ML-r²SCAN+rVV10 and r²SCAN predicts that tetragonal Sr2Al2S5 (space group I-4m2, No. 119) has an effective g33 along the optimum direction of 66 mV m/N.
ML-r²SCAN and HSE06 predicts that tetragonal Y8ZnHg7O20 (space group I4mm, No. 107) has an effective g33 along the optimum direction of 7 mV m/N.
ML-r2SCAN gives Ag2HgSiTe2S2 (space group C2) an effective g33 along the optimum direction of 112 mV m/N.
ML-r2SCAN predicts that rhombohedral CdB4As4S (space group R3m, No. 160) has an effective g33 along the optimum direction of 10 mV m/N.
ML-r2SCAN predicts that tetragonal thionyl difluoride (space group I-42d, No. 122) has an effective g33 along the optimum direction of 264 mV m/N.
ML-r²SCAN+rVV10 and r²SCAN predicts that trigonal MnCa2BiSb (space group P3m1, No. 156) has an effective g33 along the optimum direction of 46 mV m/N.
ML-r2SCAN gives rhombohedral Li3MoO3F3 (space group R3, No. 146) an effective g33 along the optimum direction of 140 mV m/N.
ML-r2SCAN predicts that Mg3Zn6CrCuS11 (space group I-42d) has an effective g33 along the optimum direction of 42 mV m/N.
ML-r2SCAN gives tetragonal SrGa2GeN4 (space group I-42m, No. 121) an effective g33 along the optimum direction of 26 mV m/N.
ML-r²SCAN+rVV10 and r²SCAN predicts that SnGe3S4 (space group Pm) has an effective g33 along the optimum direction of 58 mV m/N.
ML-r²SCAN+U and HSE06 gives cubic Zn3Bi7O13Br (space group F-43c, No. 219) an effective g33 along the optimum direction of 22 mV m/N.
ML-r2SCAN predicts that K3In(O2)4 (space group I-42m) has an effective g33 along the optimum direction of 132 mV m/N.
ML-r²SCAN+U and HSE06 gives orthorhombic CoMnF4 (space group Pnc2, No. 30) an effective g33 along the optimum direction of 41 mV m/N.
ML-r²SCAN+U and HSE06 gives tetragonal HfMnSe2SO12 (space group P-4, No. 81) an effective g33 along the optimum direction of 42 mV m/N.
ML-r2SCAN predicts that Ti3Pd4Sb4 (space group I-42m) has an effective g33 along the optimum direction of 9 mV m/N.
ML-r²SCAN+rVV10 and r²SCAN predicts that Zn2Si2SbP3 (space group C2) has an effective g33 along the optimum direction of 8 mV m/N.